Estimated by a model fitted to DFT

ML-predicted HSE06 run on Si-I, one Al atom in place of a host Si atom directly beside one N atom in an interstitial position finished: binding energy at E_F = the conduction band's bottom = 0.22 eV